compound, space group, case, theory, remark, result
SnCuO3, "R-3, no. 148", at 300 K, ML-r²SCAN+rVV10, -, median group speed of heat-conducting phonon modes 2.91 km/s
Li4GeSbAsSe7, "P21, no. 4", -, ML-r²SCAN+rVV10, -, mean sound velocity vm 2.01 km/s
SnNi4Zr2Br, "P-3m1, no. 164", -, ML-r²SCAN, -, imaginary permittivity ε″ at 633 nm 15.1
ZnBe2Se3, Fdd2, -, ML-r²SCAN, -, Pugh's ductility index (B/G) 1.66
ZnPt6Co, "P4/mmm, no. 123", -, ML-r²SCAN, -, cohesive energy including spin-orbit coupling 4.86 eV per atom
Zn3W4Y2C3, "C2/c, no. 15", -, ML-r²SCAN, -, reflectance (λ = 633 nm) 52.2 %
ZrPt2O6, "P42/mnm, no. 136", -, ML-r²SCAN and PBEsol+U, -, ε0 − ε∞ 7.8
orthorhombic Y3Ge4 (001) contact to hexagonal BN (0001), -, -, ML-r²SCAN+rVV10 with HSE06 band edges, this method failed a lab check, hole barrier height 4.34 eV
Sr2Fe4Zn3, C2/m, -, ML-r²SCAN, -, product of resistivity and electron mean free path along the least favourable axis 47.0 ×10⁻¹⁶ Ω m²
Li2InAlS4, I-4, -, ML-r²SCAN, -, hole effective mass in the ab plane 1.48 m_0
AcGe, "Cmcm, no. 63", -, ML-r²SCAN, -, transverse acoustic velocity 2.01 km/s
orthorhombic MoP2 (010)/tetragonal Ba2PbO4 (001) interface, -, -, ML-r²SCAN+rVV10, -, minimum atom–atom distance between film and substrate 1.50 Å
Sr2TlO4, I4/mmm, -, ML-r²SCAN, -, F_vib(600 K) -124 meV/atom
Rh2Ir2Mg7Ca2, "P-62m, no. 189", -, ML-r²SCAN, -, energy gain of the FM state over the most stable alternative spin configuration 0 meV per magnetic atom
RhTa3Te4, "Pm, no. 6", -, ML-r²SCAN, -, transverse acoustic velocity 1.60 km/s
Al3CoCu2, "Pc, no. 7", -, ML-r²SCAN, -, "mean ε2 over 800–2500 nm (interband only, no Drude term) 28.0"